Surrogate-model predictions

formula & method & remark & ideal work of separation (W_sep) [J/m2] \\
\hline
FeB-type ZrGe(001)/tetragonal MgH2(100) junction & estimated r2SCAN+rVV10 & this method failed a lab check: work of separation & 1.19 \\
hexagonal WN(0001)/C15 PrMg2(111) junction & estimated r2SCAN+rVV10 & - & 4.28 \\
Fddd TiSi2(001) on P63/mmc InSe(0001) & estimated r2SCAN+rVV10 & this method failed a lab check: work of separation & 0.55 \\
rhombohedral LiPb(11-20)/cubic LaRh2(110) junction & estimated r2SCAN+rVV10 & - & 2 \\
P-3m1 CaZn2P2(10-11) on R-3c NaNO3(11-20) & estimated r2SCAN+rVV10 & - & 0.64 \\
tetragonal TiAl(110)/orthorhombic Sr2SnS4(010) junction & estimated r2SCAN+rVV10 & this method failed a lab check: work of separation & 1.62 \\
P63/mmc Ta2AlC(0001) on C2/m Ga4GeO8(20-1) & estimated r2SCAN+rVV10 & this method failed a lab check: work of separation & 2.75 \\
Pm-3m TmAu(110) on R-3m RbTbS2(10-14) & estimated r2SCAN+rVV10 & this method failed a lab check: work of separation & 1.23 \\